Machine-learning estimates, not calculations

ML-r2SCAN+rVV10 predicts that P63/mmc Ru(0001) on P42/mnm TaO2(110) has a work of separation (WoS) of 2.24 J/m2.
ML-r2SCAN+rVV10 predicts that P63/mcm Ti5Si3(10-11) on Pnma SnSe(100) (remark: this method failed a lab check: work of separation) has a work of separation (WoS) of 2.19 J/m2.
ML-r2SCAN+rVV10 predicts that Lu(10-10) (P63/mmc) on Ge(111) (Fd-3m) (remark: this method failed a lab check: work of separation) has a work of separation (WoS) of 2.87 J/m2.
ML-r2SCAN+rVV10 gives TaSi2(0001) (P6422) on ZrTe3(001) (P21/m) a work of separation (WoS) of 1.36 J/m2.